Estimates, from a fitted model

ML-estimated static dielectric constant:
LiHgH₄Br₃O₂ | 8
Cs₂Li₆P₂WO₁₂ | 7.8
LaS₃Sc | 23
HfZnAs₂ | 22
Sr₂Fe₂Co₂SiO₉ | 13
CsZrWO₆ | 23
MgTiMnNb₂O₉ | 24
H₈HoTa | 14
LiCaNbO₄ | 14
DyNbTiO6 | 27
YYb₃B₄S₁₂ | 12
Br₂O₇ | 5.4
Ca2CdSi2O7 | 11
DyGeTaO₆ | 20
Ge₀.₅Pb₀.₅Se | 28
Fe₂RuO₄ | 19
hexagonal Al₀.₉₁In₀.₀₉N [P6₃mc, #186] | 10
pyrochlore Gd₂Mn₂O₇ | 18
LaSr₂NbO₆ | 33
Pr₂Ti₂SiO₉ | 26
PdPbS₂ | 33
Ba₂TbCe₀.₀₁₈Ta₀.₀₆Nb₀.₉₄O₆.₀₃₆ | 41
Ca₀.₉₄Sr₀.₀₆MnO₃ | 40
ZnTiZrO₅ | 21